# Output of a DFT surrogate for known or invented materials (not first-principles results)

Ti2Zr2Ag2C3 in P-3m1 by ML-DFT (PBEsol) → bulk modulus 156 GPa
Tl2Ca2SeO6 in C2/m by ML-r2SCAN meta-GGA → bulk modulus 52 GPa